GeSiLa2As4O13 (P21, no. 4) by ML-HSE06 hybrid DFT => high-frequency relative permittivity 3.30
SrLaIrAl (R3m, no. 160) by ML-r²SCAN+rVV10 => plasma energy ħω_p 3.14 eV
Zr4Ti3Co2 (C2/m) by ML-r2SCAN meta-GGA => enthalpy of formation -0.06 eV atom⁻¹
P63cm YInO3(11-20) with an I-42m NiSi3P4(100) overlayer by ML-r²SCAN+rVV10 (remark: this method failed a lab check) => W_sep 1.44 J/m²